# Neural-network predictions for known or invented materials

When F<sub>2</sub>NaS<sub>3</sub> in #1 is calculated with ML-r2SCAN+rVV10, the cohesive energy is 3.4 eV/atom. When C11H10F3IN2O3S in P-1 is calculated with ML-r2SCAN+rVV10, the hydrostatic bulk modulus is 11 GPa. We ran ML-r2SCAN with HSE06 band edges on substitutional C on the N site (C<sub>N</sub>) in Al<sub>11</sub>NO<sub>15</sub> in #1 (growth conditions giving the lowest defect formation energy) (remark: further charges may be stable) and found that its formation energy with Fermi level at valence band top (charge 0) is 2.6 eV. When AuInMn<sub>2</sub>N in #123 is calculated with ML-DFT (r2SCAN), the wavelength (dip in reflectance) is 492 nm.